Machine-learning estimates, not calculations

{"formula": "4H-SiC", "sg": "P63mc", "case": "Ag on C's site next to Ge on Si's site", "xc": "ML-HSE06 hybrid DFT", "E_bind (isolated defects minus complex) for (Ag_C–Ge_Si)^{0} from Ag_C^{0} + Ge_Si^{0} [eV]": 0.2}